Throughout this document, values are a machine-learned model's estimates of what the named functional would produce, not calculations or measurements. Some random noise has been added.

[estimated r2SCAN+rVV10] The interfacial work of separation (both surfaces relaxed, impurity retained by the one that binds it more strongly) for the Sn(100)/Fe2P-type Pd2Si(11-21) boundary decorated with 9.4e14 atoms/cm² of F (remark: this method has passed no lab check, and failed one on pairs that react) is 1.1 J/m².
With estimated r2SCAN, the relaxed adhesion energy (work per area to split the interface, minimized over which surface keeps the impurity) for Sn(100) bonded to α-MoB-type WB(110) with an amount of Cl equivalent to 3/4 ML in between (remark: not checked against measurements) is 0.14 J/m².
In estimated r2SCAN, the interfacial work of separation associated with Nb-ended NbB2(0001) (aluminium diboride structure) covered first with 13.2 S atoms per square nanometre and then with Li(110) (remark: not checked against measurements) is 2.1 J/m².
For Cu(111) deposited over 0.20 ML of H on Sr-ended cubic perovskite-type SrMoO3(001) (remark: not checked against measurements), the interfacial work of separation (both surfaces relaxed, impurity retained by the one that binds it more strongly) expected from estimated r2SCAN is 0.91 J/m².
With exchange and correlation described by estimated r2SCAN+rVV10, the relaxed film-substrate work of separation for the Sb(0001)/MgTiO3(10-14) (ilmenite structure) stack with an amount of Cl equivalent to 1.10 ML between the layers (remark: this method failed a lab check: a work of adhesion's change between two substrates) is 0.3 J/m2.
The estimated r2SCAN+rVV10 functional places the work of adhesion (energy per area to part the interface into relaxed surfaces, leaving the impurity where the energy is lower) for Ag(111) on rock salt-type VN(001) with C at 1 monolayer coverage where the two meet (remark: this method has passed no lab check, and failed one on pairs that react) at 0.8 J/m².
The estimated r2SCAN+rVV10 data give the work of separation for Rh(111) on CaCO3(10-14) (calcite structure) with Si at a coverage of 0.38 ML trapped beneath the film (remark: this method failed a lab check: a work of adhesion's change between two substrates) as 0.21 J/m2.
Turning to a layer of Sn(100) on a substrate of B-ended ScB2(0001) (aluminium diboride structure) with 6.3 F atoms per square nanometre sandwiched between them (remark: this method has passed no lab check, and failed one on pairs that react), the estimated r2SCAN+rVV10 impurity-modified work of separation amounts to 1.6 J/m².
The value we adopt for the estimated r2SCAN relaxed separation work (lower of the values for leaving the impurity on the film or on the substrate) of a film of Rh(001) on SiO2(0001) (quartz structure) with N at a coverage of 0.53 ML at the interface (remark: not checked against measurements) is 0.03 J/m2.
Q: What is the estimated r2SCAN+rVV10 separation energy per unit area (after relaxation, impurity kept on the side that minimizes the energy) for Fe(110)/CuAl2-type Ni2B(101) with B at 0.59 monolayer coverage between film and substrate (remark: this method has passed no lab check, and failed one on pairs that react)? A: 4.4 J/m².
The short answer is that the estimated r2SCAN interfacial work of separation for Pt(111)/ZrO2(001) (tetragonal zirconia structure) with O at 12.9 atoms per nm² between film and substrate (remark: not checked against measurements) is 0.04 J/m2.
